Source of all values: a machine-learned model estimating the named method's output, not calculations or measurements. Some random noise has been added.

The estimated DFT-HSE06 functional places the total binding energy (fully separated minus clustered, neutral charge states throughout) for a vacancy decorated with one Sn and three Be on adjacent substitutional sites in Si at about 5.5 eV.
The estimated DFT-HSE06 data give the binding energy (positive if they attract) (between neutral defects) for Na on Ge's site next to interstitial C in zinc-blende SiGe (F-43m, an ordered alloy) as 3.4 eV.
Property: work of adhesion (energy per area to part the interface into relaxed surfaces, leaving the impurity where the energy is lower); system: ZrN (001) coated with CuZn (110), with 12.7 atoms of sulfur per square nanometre at the boundary (remark: this method has passed no lab check, and failed one on pairs that react); estimated r²SCAN+rVV10 value: about 1.3 J/m².
For an As_Te-Cᵢ pair in cadmium(II) telluride (CdTe), estimated DFT-HSE06 gives the pair binding energy (neutral defects, isolated defects minus complex) as 2.09 eV.
The short answer is that the estimated DFT-r2SCAN energy of segregation (dopant at the optimal interface site minus dopant in the semiconductor) for an extra cobalt atom between lattice sites where La5Si3 meets SiGe (001) (remark: an idealized interface) is -2.8 eV.
With exchange and correlation described by estimated DFT-HSE06, the interstitial trapping energy for a single molybdenum interstitial added to a vacancy with one C on neighbouring lattice sites in Si (remark: all defects neutral) is 3.6 eV.
When the indium-on-Si substitution at the junction of Pt2Si and Si (111) (remark: an idealized interface) is treated with estimated DFT-r2SCAN, the segregation energy (final minus initial energy as the dopant leaves the semiconductor interior for the best interface site) is about -0.78 eV.
